Machine-learning estimates, not calculations

Formula & Method & Remark & Separation work [J m⁻²] \\
\hline
cubic CoGa (110) deposited on orthorhombic AlGaN$_2$ (100) [wurtzite (11-20)] & estimated r²SCAN+rVV10 & this method failed a lab check: work of separation & 1.5 \\
CsCl-type TiRe (111) deposited on CsCl-type TiTc (110) & estimated r²SCAN+rVV10 & - & 5.03 \\
cubic RbCl (100) deposited on rhombohedral NaScO$_2$ (10$\bar{1}$4) & estimated r²SCAN+rVV10 & - & 0.37 \\
cubic LuS (100) deposited on A15 Nb$_3$Au (100) & estimated r²SCAN+rVV10 & - & 2.54 \\
orthorhombic SrSn (010) deposited on orthorhombic Mo$_2$C (111) & estimated r²SCAN+rVV10 & - & 1.89 \\
cubic RhSi (100) deposited on trigonal PtSe$_2$ (0001) & estimated r²SCAN+rVV10 & - & 0.97 \\
hexagonal PdTe (10$\bar{1}$1) deposited on orthorhombic PtSi (100) & estimated r²SCAN+rVV10 & - & 1.86 \\
Cmcm YSi(111) on Pm-3m RbCaF3(100) & estimated r²SCAN+rVV10 & this method failed a lab check: work of separation & 0.79 \\